Approximate values: calculated results with some random noise added.

When Si in place of Al or In at the interface of In0.5Al0.5As on InP(001) (1.43×10¹⁴ per cm²) is treated with approximate DFT-HSE06, the energy on the In site in the first atomic layer of InP relative to the main interface site is 0.04 eV.
Note on a pair made of a silicon monovacancy and an arsenic dopant on a silicon site in α-quartz O2Si (P3221): pair binding energy (neutral pair from neutral constituents, positive means attraction) with approximate DFT-HSE06 is 3.2 eV.
With approximate DFT-HSE06, the metastable (+/0) charge transition level above the VBM for a pair made of a hydrogen interstitial and a nitrogen dopant on an oxygen site in β-Ga2O3 is 1.1 eV.
Question: For ScZr on amorphous SiO2 (remark: a learned potential made the glass), what is the W_sep (unrelaxed) in approximate DFT-r2SCAN? Answer: 3.32 J/m2.
The value we adopt for the approximate r2SCAN+rVV10 with HSE06 band edges conduction band offset of the top layer with respect to the bottom layer of a Cu2WS4/InSe heterobilayer is 0.17 eV.
For a system consisting of a Σ5(210) grain boundary in Cu with C in hole 1 and C in hole 2, the approximate r2SCAN (Ansatz, relaxing) ΔE_seg per defect is about -1.3 eV.
Density functional theory with approximate DFT-HSE06 puts the highest TS energy among impurity hops for Sn migration by the vacancy mechanism in GaAs (F-43m, zinc-blende, on Ga's site, paired with a vacancy of Ga, charge -2) at about 1.88 eV.
